{"compound": "potassium tetrafluorozincate", "space_group": "No. 62", "method": "ML-r2SCAN", "bulk modulus [GPa]": 30}
{"compound": "Ag3 Mg8 Sc5 Zr2", "space_group": "No. 160", "method": "ML-r2SCAN", "bulk modulus [GPa]": 59}
{"compound": "CuH10C10As2O2K", "space_group": "P-1", "method": "ML-r2SCAN+rVV10", "bulk modulus [GPa]": 13}
{"compound": "Na2 Se3 Sn2", "space_group": "No. 12", "method": "ML-r2SCAN", "bulk modulus [GPa]": 21}
{"compound": "Ag2 As2 Ce1", "space_group": "No. 164", "method": "ML-r2SCAN", "bulk modulus [GPa]": 78}
{"compound": "LuAu", "space_group": "P63/mmc", "method": "ML-r2SCAN", "bulk modulus [GPa]": 94}
{"compound": "Au1 Ca3 I8 Sb9 V6", "space_group": "No. 2", "method": "ML-r2SCAN+rVV10", "bulk modulus [GPa]": 28}
{"compound": "Cu2VO4", "space_group": "P-1", "method": "ML-r2SCAN+U+rVV10", "bulk modulus [GPa]": 95}
{"compound": "RbLa2Au4", "space_group": "P4/mmm", "method": "ML-r2SCAN", "bulk modulus [GPa]": 37}
{"compound": "Pt27 Ti26 Y1", "space_group": "No. 221", "method": "ML-r2SCAN", "bulk modulus [GPa]": 193}
{"compound": "C4 Ho3 Os1", "space_group": "No. 12", "method": "ML-r2SCAN", "bulk modulus [GPa]": 160}
{"compound": "Ba1 Cu1 S3 Tm1", "space_group": "No. 63", "method": "ML-r2SCAN+D4", "bulk modulus [GPa]": 62}
{"compound": "Cs2 Na1 Rb1 S6 Si2", "space_group": "No. 12", "method": "ML-r2SCAN+rVV10", "bulk modulus [GPa]": 20}
{"compound": "AgMg3Pd(VO4)3", "space_group": "Imma", "method": "ML-r2SCAN+rVV10", "bulk modulus [GPa]": 130}
{"compound": "Ag1 Bi4 Na3 Se8", "space_group": "No. 31", "method": "ML-r2SCAN+rVV10", "bulk modulus [GPa]": 41}
{"compound": "Ni2 Pt1 Y2", "space_group": "No. 71", "method": "ML-r2SCAN", "bulk modulus [GPa]": 117}